SrCu3Si2 (No. 12) was studied in ML-r2SCAN meta-GGA, where its Im ε_inter at ħω = 3 eV equals 9.0.
Within ML-r2SCAN with HSE06 band edges, O on S's site in AgGaS2 (I-42d) (in the growth that favours it most) (remark: further charges may be stable) is found to have a ΔE_f(q = -1) with the Fermi energy at the VBM of 3.33 eV.
Within ML-r2SCAN meta-GGA, Fe3Bi (No. 123) is found to have a Fermi-surface rms average of v_F of 5.26 ×10⁵ m/s.
Within ML-r2SCAN+rVV10, LaAu3Bi3 (P63/m) is found to have a lowest bare plasma energy over all polarisations of 1.64 eV.
Within ML-r2SCAN meta-GGA, CaNdAlO4 (Cmmm) is found to have a highest phonon frequency ω_max of 827 cm-1.
Within ML-r2SCAN meta-GGA, YAg8Al4 (No. 139) is found to have a product of resistivity and mean free path of 16.1 ×10⁻¹⁶ Ω m².
Within ML-r2SCAN meta-GGA, Ca12Zn12Te3S (No. 25) is found to have a reflectance at 633 nm of 54.0 %.
Ge2Sc2Sn (No. 65) was studied in ML-r2SCAN meta-GGA, where its ρ × λ (worst axis) equals 21.4 ×10⁻¹⁶ Ω m².